Surrogate-model predictions

At the surrogate HSE06 level, an As atom occupying an Al site beside Ag on the Al site in α-Al2O3 (remark: shallow levels aren't counted) shows a ε(+1/0) − E_V of 1.4 eV.

According to ML-estimated HSE06, the Be_Hf-Zr_Hf pair in polar orthorhombic HfO2 (remark: shallow levels aren't counted) has a thermodynamic -1/-2 level above the valence band of 1.4 eV.

According to ML-predicted HSE06, Cl on P's site next to Sc on In's site in zinc-blende InP (remark: shallow levels aren't counted) has a E(+2/+1) − E_VBM of 1.07 eV.

At the ML-HSE06 level, a complex of Al replacing a C atom and Pd replacing a C atom in 4H-SiC (space group P63mc) (remark: shallow levels aren't counted) shows a -1/-2 charge-state transition energy above the VBM of 2.48 eV.

According to estimated HSE06, Cd substituting for Ga immediately neighbouring Fe at an interstitial site in wurtzite GaN (space group P63mc) (remark: shallow levels aren't counted) has a +2/+1 level, VBM-referenced of 0.47 eV.

At the estimated HSE level, a complex of F in an interstitial position and vanadium in an interstitial position in quartz-type GeO2 (remark: shallow levels aren't counted) shows a transition level above valence band (+2/+1) of 0.36 eV.

According to ML-estimated HSE06 hybrid DFT, Sb on Si's site next to interstitial vanadium (V, which isn't a vacancy) in diamond cubic Si (space group Fd-3m) (remark: shallow levels aren't counted) has a (+/2+) thermodynamic transition level above the valence band edge of 0.63 eV.

According to estimated HSE06, a complex of Br in place of one O atom and Lu replacing a Si atom in zircon, ZrSiO4 (remark: shallow levels aren't counted) has a thermodynamic charge transition level (+3/+2) from the valence band of 0.41 eV.

According to ML-HSE06, one Na atom in place of a host B atom paired with the Ag-on-B substitution at nearest-neighbour distance in h-BN (remark: shallow levels aren't counted) has a thermodynamic -2/-3 level above the valence band of 3.75 eV.

According to ML-HSE06, a Na atom occupying a Zr site beside a La_Zr substitution in monoclinic ZrO2 (remark: shallow levels aren't counted) has a transition level for -2/-4 relative to the VBM of 2.07 eV.

According to ML-predicted HSE06, N on the O sublattice with a single Cl interstitial as its nearest neighbour in bixbyite In2O3 (remark: shallow levels aren't counted) has a ε(+5/+4) above the valence band maximum of 0.67 eV.

At the ML-predicted HSE06 level, the Ti_Hf-Li_i complex in HfZrO4 (space group Pc) (an ordered alloy) (remark: shallow levels aren't counted) shows a +2/+1 charge-state transition energy above the VBM of 0.48 eV.

According to ML-predicted HSE06, the La_Ti-V_Ti pair in anatase TiO2 (remark: shallow levels aren't counted) has a ε(+1/0) referenced to the valence band edge of 1.11 eV.